Surrogate-model predictions for possibly hypothetical materials (not first-principles results):

At the ML-r2SCAN+rVV10 level, amorphous La0.38Lu0.25Hf0.2Al0.17Ox (remark: a learned potential made the glass) shows a mean coordination of the cations of 6.04.
At the ML-r2SCAN+rVV10 level, amorphous Al56Zr44 oxynitride with 35% N (remark: a learned potential made the glass) shows a mean coordination of the cations of 5.06.
At the ML-r2SCAN+rVV10 level, amorphous Hf oxynitride with 12% N (remark: a learned potential made the glass) shows a mean coordination of the cations of 6.31.
At the ML-r2SCAN+rVV10 level, amorphous Pb0.5Ta0.37La0.13Ox (remark: a learned potential made the glass) shows a mean coordination of the cations of 5.45.
At the ML-r2SCAN+rVV10 level, amorphous Si-B-O-N (cation ratio Si:B = 69:31, N/(N+O) = 0.3) (remark: a learned potential made the glass) shows a mean coordination of the cations of 3.64.
According to ML-r2SCAN+rVV10, amorphous Bi72Ti28 oxide (remark: a learned potential made the glass) has a mean coordination of the cations of 5.38.
At the ML-r2SCAN+rVV10 level, amorphous Al0.72Si0.23Zn0.05Ox (remark: a learned potential made the glass) shows a mean coordination of the cations of 4.43.
According to ML-r2SCAN+rVV10, amorphous AlHfSrOx (Al:Hf:Sr = 77:15:8) (remark: a learned potential made the glass) has a mean coordination of the cations of 5.01.
At the ML-r2SCAN+rVV10 level, amorphous Hf0.43Zr0.36Ba0.16Sc0.05Ox (remark: a learned potential made the glass) shows a mean coordination of the cations of 6.50.
At the ML-r2SCAN+rVV10 level, amorphous Al0.69Zr0.31Ox (remark: a learned potential made the glass) shows a mean coordination of the cations of 5.19.
At the ML-r2SCAN+rVV10 level, amorphous Al-Y-Si-O-N (cation ratio Al:Y:Si = 47:38:15, N/(N+O) = 0.13) (remark: a learned potential made the glass) shows a mean coordination of the cations of 5.04.
According to ML-r2SCAN+rVV10, amorphous Ba0.53Zr0.47Ox (remark: a learned potential made the glass) has a mean coordination of the cations of 6.21.
According to ML-r2SCAN+rVV10, amorphous Na0.41Si0.3P0.21Ge0.08Ox (remark: a learned potential made the glass) has a mean coordination of the cations of 4.54.
At the ML-r2SCAN+rVV10 level, amorphous Al48Y39Si13 oxide (remark: a learned potential made the glass) shows a mean coordination of the cations of 5.18.
At the ML-r2SCAN+rVV10 level, amorphous Al-Ta-O-N (cation ratio Al:Ta = 85:15, N/(N+O) = 0.33) (remark: a learned potential made the glass) shows a mean coordination of the cations of 4.51.
According to ML-r2SCAN+rVV10, amorphous Ga-Al-O-N (cation ratio Ga:Al = 88:12, N/(N+O) = 0.5) (remark: a learned potential made the glass) has a mean coordination of the cations of 4.34.